Estimated by a model fitted to DFT

{"formula": "GaN (gallium(III) nitride)", "case": "substitutional carbon on the gallium site neighboring substitutional calcium on the gallium site", "xc": "ML-HSE06", "remark": "shallow levels aren't counted", "transition level ε(+1/0) measured down from the CBM [eV]": 2.37}
{"formula": "Si (silicon)", "case": "copper interstitial defect neighboring the silicon self-interstitial", "xc": "surrogate HSE06", "remark": "shallow levels aren't counted", "transition level ε(+2/+1) measured down from the CBM [eV]": 1.02}
{"formula": "4H-SiC", "sg": "P63mc", "case": "Sc on C's site next to Te on C's site", "xc": "surrogate HSE06", "remark": "shallow levels aren't counted", "transition level ε(+2/+1) measured down from the CBM [eV]": 2.03}
{"formula": "β-gallia", "case": "substitutional lithium on the gallium site neighboring a gallium monovacancy", "xc": "ML-predicted HSE06", "remark": "shallow levels aren't counted", "transition level ε(-1/-2) measured down from the CBM [eV]": 2.12}
{"formula": "monoclinic ZrO2", "sg": "P21/c", "case": "Cl on O's site next to interstitial Cr", "xc": "ML-HSE06", "remark": "shallow levels aren't counted", "transition level ε(+5/+4) measured down from the CBM [eV]": 5.07}
{"formula": "2H-MoS2", "sg": "P63/mmc", "case": "Fe on Mo's site next to Re on Mo's site", "xc": "estimated HSE06", "remark": "shallow levels aren't counted", "transition level ε(+1/0) measured down from the CBM [eV]": 0.45}
{"formula": "α-aluminium oxide", "sg": "R-3c", "case": "substitutional fluorine on the oxygen site neighboring a copper interstitial defect", "xc": "ML-HSE06", "remark": "shallow levels aren't counted", "transition level ε(+4/+3) measured down from the CBM [eV]": 7.75}
{"formula": "m-hafnium dioxide", "case": "substitutional lanthanum on the hafnium site neighboring a manganese interstitial defect", "xc": "surrogate HSE06", "remark": "shallow levels aren't counted", "transition level ε(-1/-2) measured down from the CBM [eV]": 1.04}
{"formula": "ZnSe (zinc(II) selenide)", "case": "substitutional rhenium on the zinc site neighboring a fluorine interstitial defect", "xc": "estimated HSE06", "remark": "shallow levels aren't counted", "transition level ε(+1/0) measured down from the CBM [eV]": 1.66}
{"formula": "zinc-blende GaAs", "sg": "F-43m", "case": "As on Ga's site next to Sn on Ga's site", "xc": "ML-estimated HSE06", "remark": "shallow levels aren't counted", "transition level ε(+3/+2) measured down from the CBM [eV]": 1.19}
{"formula": "wurtzite BeO", "sg": "P63mc", "case": "Sc on Be's site next to interstitial H", "xc": "ML-predicted HSE06", "remark": "shallow levels aren't counted", "transition level ε(+2/0) measured down from the CBM [eV]": 5.41}
{"formula": "tetragonal strontium titanium oxide", "case": "substitutional gallium on the titanium site neighboring substitutional tungsten on the strontium site", "xc": "ML-predicted HSE06", "remark": "shallow levels aren't counted", "transition level ε(+4/+3) measured down from the CBM [eV]": 3.3}